Output of a DFT surrogate for real and hypothetical materials (not first-principles results):

We ran ML-r²SCAN+U on LiBiP2O7 [P21, no. 4] and found that its bulk elastic modulus is 50 GPa.
We ran ML-r²SCAN+rVV10 with HSE06 band edges on an Al(001)/Li2O(111) stack and found that its n-type Schottky barrier height is 5.0 eV.
We ran ML-r²SCAN on ScCoSi [P21/c] and found that its estimated energy band gap is 0.0 eV.
We ran ML-r²SCAN on AlMo on amorphous Al2O3 with 2 O/nm² between them (remark: a learned potential made the glass; this method failed a lab check) and found that its Φ_m,eff is 4.0 eV.